# Values estimated by a neural network for possibly hypothetical materials (not simulated directly)

BaZr(BO3)2 (space group R-3) / ML-r2SCAN / distance to the next valence band: 0.17 eV
Cs9Ge4B2I3O18 (space group I-4c2) / ML-r2SCAN / distance to the next valence band: 0.01 eV
Bi3Al5O12 (space group Ia-3d) / ML-r2SCAN / distance to the next valence band: 0.00 eV
CsSbBr4F2 (space group P42/m) / ML-r²SCAN+rVV10 / distance to the next valence band: 0.02 eV
C9H24Al2O2 (space group P2/c) / ML-r²SCAN+rVV10 / distance to the next valence band: 0.00 eV
C8I6N6NiZn (space group C2/c) / ML-r²SCAN+rVV10 / distance to the next valence band: 0.00 eV
Rb3AgF4 (space group Pmn21) / ML-r2SCAN / distance to the next valence band: 0.00 eV
SrZrGeO5 (space group C2/c) / ML-r²SCAN+rVV10 / distance to the next valence band: 0.07 eV